Values estimated by a neural network (not first-principles results).

Calculations on O vacancy diffusion in BiN8O7 (space group C2/m, No. 12) (path: the easiest) with ML-r2SCAN on a learned potential's paths yield a migration energy barrier of 0.83 eV.
Calculations on diffusion of interstitial Pt in Y3Mg3Ir2Pt (space group P-62m, No. 189) (path: the easiest) with ML-r2SCAN on a learned potential's paths yield a migration energy barrier of 1.12 eV.
Calculations on Cu vacancy diffusion in Y2Ni4CuP3 (space group P-4m2, No. 115) (path: the easiest) with ML-r2SCAN on a learned potential's paths yield a migration energy barrier of 1.09 eV.
With ML-HSE06 on a learned potential's paths, we obtain for I vacancy diffusion in RbNa2YI6 (space group R3, No. 146) (ion charge: -1, path: the easiest) a migration energy barrier of 0.47 eV.
With ML-HSE06 on a learned potential's paths, we obtain for O migration by the vacancy mechanism in Sb2O3 (space group P-421c) (charge: -2, path: the easiest) a migration energy barrier of 0.52 eV.
With ML-r2SCAN on a learned potential's paths, we obtain for diffusion of interstitial Au in YAu2Ge2 (space group I4/mmm, No. 139) (path: the easiest) a migration energy barrier of 0.20 eV.
Calculations on diffusion of interstitial Al in AlPTe4 (space group P-42c, No. 112) (ion charge: 3, path: the easiest) with ML-r2SCAN+rVV10 on a learned potential's paths yield a migration energy barrier of 0.64 eV.
With ML-r2SCAN on a learned potential's paths, we obtain for Ag vacancy diffusion in LaSr2Ag4 (space group Immm, No. 71) (path: the easiest) a migration energy barrier of 0.53 eV.
Calculations on Ba vacancy diffusion in BaTa2S6 (space group Pbam, No. 55) (ion charge: 2, path: the easiest) with ML-HSE06 on a learned potential's paths yield a migration energy barrier of 1.40 eV.
Calculations on B migration by the vacancy mechanism in BP (space group F-43m) (charge: 3, path: the easiest) with ML-r2SCAN on a learned potential's paths yield a migration energy barrier of 3.70 eV.
With ML-HSE06 on a learned potential's paths, we obtain for Cu vacancy diffusion in La3CuSiTe7 (space group P6_3, No. 173) (ion charge: 1, path: the easiest) a migration energy barrier of 0.59 eV.
With ML-r2SCAN on a learned potential's paths, we obtain for O migration by the vacancy mechanism in GdNbO4 (space group P2/c) (charge: -2, path: the easiest) a migration energy barrier of 0.83 eV.
Calculations on Ni vacancy diffusion in Sr4NiO5 (space group P2_1/m, No. 11) (ion charge: 2, path: the easiest) with ML-HSE06 on a learned potential's paths yield a migration energy barrier of 2.09 eV.
Calculations on F migration by the interstitial mechanism in Mg5(BO3)3F (space group Cm) (charge: -1, path: the easiest) with ML-HSE06 on a learned potential's paths yield a migration energy barrier of 0.23 eV.
Calculations on diffusion of interstitial F in Cr(HF2)3 (space group R-3, No. 148) (ion charge: -1, path: the easiest) with ML-r2SCAN on a learned potential's paths yield a migration energy barrier of 0.27 eV.
Calculations on Ir vacancy diffusion in Ir5Ge3 (space group C2/c, No. 15) (path: the easiest) with ML-r2SCAN on a learned potential's paths yield a migration energy barrier of 2.32 eV.
Calculations on Mg migration by the vacancy mechanism in MgFeO2 (space group R-3m) (charge: 1, path: the easiest) with ML-r2SCAN on a learned potential's paths yield a migration energy barrier of 1.41 eV.
With ML-r2SCAN on a learned potential's paths, we obtain for Ca vacancy diffusion in CaF2 (space group Fm-3m, No. 225) (ion charge: 2, path: the easiest) a migration energy barrier of 2.09 eV.
With ML-r2SCAN on a learned potential's paths, we obtain for Sb migration by the vacancy mechanism in Pd16Sb7 (space group I-43m) (path: the easiest) a migration energy barrier of 1.13 eV.
Calculations on Ca migration by the interstitial mechanism in Ca4ZrTi3O12 (space group P-1) (charge: 2, path: the easiest) with ML-r2SCAN on a learned potential's paths yield a migration energy barrier of 0.83 eV.
Calculations on diffusion of interstitial Sr in SrNd2Ga2O7 (space group P4_2/mnm, No. 136) (ion charge: 2, path: the easiest) with ML-HSE06 on a learned potential's paths yield a migration energy barrier of 0.78 eV.
With ML-HSE06 on a learned potential's paths, we obtain for Ca vacancy diffusion in Ca2GeO4 (space group I4/mmm, No. 139) (ion charge: 2, path: the easiest) a migration energy barrier of 1.19 eV.
Calculations on O migration by the vacancy mechanism in BaNi2O2 (space group I41/amd) (path: the easiest) with ML-r2SCAN on a learned potential's paths yield a migration energy barrier of 1.19 eV.
With ML-r2SCAN on a learned potential's paths, we obtain for Hf vacancy diffusion in fcc Hf (path: the easiest) a migration energy barrier of 0.70 eV.
Calculations on Sc migration by the vacancy mechanism in InScN2 (space group Pna21) (charge: 3, path: the easiest) with ML-r2SCAN on a learned potential's paths yield a migration energy barrier of 1.92 eV.
Calculations on diffusion of interstitial Si in AlSi2SbTe (space group I-4m2, No. 119) (path: the easiest) with ML-r2SCAN on a learned potential's paths yield a migration energy barrier of 0.55 eV.
Calculations on Mg vacancy diffusion in Mg5NbN5 (space group Pbcm, No. 57) (ion charge: 2, path: the easiest) with ML-r2SCAN on a learned potential's paths yield a migration energy barrier of 1.01 eV.
Calculations on diffusion of interstitial C in GdB2C (space group Pmma, No. 51) (path: the easiest) with ML-r2SCAN on a learned potential's paths yield a migration energy barrier of 0.87 eV.
Calculations on Cu vacancy diffusion in SnCuO2 (space group R-3m, No. 166) (ion charge: 1, path: the easiest) with ML-HSE06 on a learned potential's paths yield a migration energy barrier of 0.96 eV.
With ML-r2SCAN on a learned potential's paths, we obtain for Fe vacancy diffusion in MnFe3P2 (space group Pm, No. 6) (path: the easiest) a migration energy barrier of 1.57 eV.
Calculations on Ca migration by the vacancy mechanism in Ca3Ga2S6 (space group I4/mmm) (charge: 2, path: the easiest) with ML-r2SCAN on a learned potential's paths yield a migration energy barrier of 0.59 eV.
With ML-HSE06 on a learned potential's paths, we obtain for Ca migration by the vacancy mechanism in Ca3GdTe4 (space group Pmmm) (charge: 3, path: the easiest) a migration energy barrier of 1.53 eV.